Properties predicted by machine learning for possibly hypothetical materials (not first-principles results):

[ML-r²SCAN] oxygen in platinum at 650 K: Gibbs energy of GB segregation = -0.50 eV